* alphaII-VO(PO4), sulfur replacing oxygen (S_O): ML-DD-RSH-CAM (remark: further charges may be stable) ε(+1/0) − Ev 2.55 eV
* CdHgS2 (P-4m2), S on Hg's site: ML-DFT-HSE06 (remark: further charges may be stable) ε(+1/0) − Ev 0.63 eV
* AgCd2GaS4 (Pmn21), Si on Ga's site: ML-r²SCAN with HSE06 band edges (remark: further charges may be stable) ε(+1/0) − Ev 2.20 eV
* Mg2ZrO4 (C2/m), chlorine replacing oxygen (Cl_O): ML-r²SCAN with HSE06 band edges (remark: further charges may be stable) ε(+1/0) − Ev 4.59 eV
* Cu3PS4 (Pmn21), Pr on Cu's site: ML-r²SCAN with HSE06 band edges (remark: further charges may be stable; 4f levels left out) ε(+1/0) − Ev 1.22 eV
* Cu6SnWSe8 (F-43m), magnesium replacing copper (Mg_Cu): ML-r²SCAN with HSE06 band edges (remark: further charges may be stable) ε(+1/0) − Ev 0.89 eV
* In3GaO6 (Ia-3), Sn on In's site: ML-DD-RSH-CAM (remark: further charges may be stable) ε(+1/0) − Ev 3.83 eV
* MgCd3Te4 (P-43m), Al on Cd's site: ML-DFT-HSE06 (remark: further charges may be stable) ε(+1/0) − Ev 2.00 eV
* AlF3 (R-3c), oxygen replacing fluorine (O_F): ML-r²SCAN with HSE06 band edges (remark: further charges may be stable) ε(+1/0) − Ev 2.10 eV
* Mg2InPN4 (Pmn2_1), antisite indium on the nitrogen sublattice (In_N): ML-DFT-HSE06 (remark: further charges may be stable) ε(+1/0) − Ev 2.50 eV
* SSb2Te4 (R3m), interstitial H: ML-DD-RSH-CAM (remark: further charges may be stable) ε(+1/0) − Ev 0.49 eV
* Cu3In2GaSe6 (C2), nickel replacing copper (Ni_Cu): ML-r²SCAN with HSE06 band edges (remark: further charges may be stable) ε(+1/0) − Ev 0.57 eV